Machine-learning estimates for known or invented materials:

Crystal; Theory; Remark; Static relative permittivity
54.5SnO2–31.8ZnO–13.6Ga2O3 glass (mol%); ML-r2SCAN meta-GGA; a learned potential made the glass; 14.0